All values below are estimates from a machine-learned model of what the named method would give, not calculations or measurements. Some random noise has been added.

Property: defect-pair binding energy; system: Br on the S sublattice as a nearest neighbour of an interstitial Pt atom in bulk 2H-MoS2 (remark: all defects neutral); ML-estimated HSE06 value: 0.50 eV.
As for Sr occupying one Ge site with an extra W atom between lattice sites as its nearest neighbour in Ge (Fd-3m), the neutral-state binding energy with ML-estimated HSE06 comes out at 1.99 eV.
For N substituting for Si at the plane of contact between ZrGe (FeB type) and SiGe(001) (remark: an idealized interface), we find the ML-estimated r2SCAN segregation energy (best interface site versus semiconductor bulk, negative values favour pile-up) to be -3.1 eV.
ML-estimated r2SCAN puts the segregation energy (energy change on moving the dopant from inside the semiconductor to its most stable interface site) for substitutional P at an interface site in the LaGe/Si(111) stack (remark: an idealized interface) at -1.6 eV.
With the ML-estimated HSE06 functional, the pair binding energy (neutral charge states, negative if unbound) for Be at a site normally held by Zr next to C occupying one O site in monoclinic ZrO2 works out to 3.38 eV.
Based on ML-estimated HSE06, the defect-defect binding energy for substitutional Li on the Si site with Ag substituting for Si as its nearest neighbour in silicon (remark: all defects neutral) is estimated at 1.96 eV.
For Sn(100) on α-MoB-type MoB(110) with 8.9 N atoms per square nanometre between them (remark: this method has passed no lab check, and failed one on pairs that react), the work of separation (relaxed separated slabs minus the joined interface, per unit area, with the impurity on its preferred side) expected from ML-estimated r2SCAN+rVV10 is about 1.0 J/m2.
Going by ML-estimated HSE06, the defect binding energy (pair and separate parts all uncharged, positive means bound) for a defect pair in tetragonal SrTiO3 with a single Ag atom replacing Sr next to C at a site normally held by O should be -0.18 eV.
Next is interstitial Na where amorphous Hf2La2O7 meets Si(001) (remark: an idealized interface; a learned potential made the glass), where ML-estimated r2SCAN puts the dopant segregation energy (positive if the dopant prefers the semiconductor interior to every interface site) at -2.8 eV.
